Learned estimates of DFT results for possibly hypothetical materials:

BaSe(100) [Pnma] with a Bi$_{4}$O$_{7}$(010) [P$\bar{1}$] overlayer was studied in ML-r2SCAN+rVV10 with HSE06 band edges, where its valence band offset (Bi$_{4}$O$_{7}$ relative to BaSe) equals -1.07 eV.
Within ML-r2SCAN+rVV10 with HSE06 band edges, Fm-3m RbBr(100) on Pn-3m Ag2O(100) is found to have a valence band offset (RbBr relative to Ag$_{2}$O) of -2.13 eV.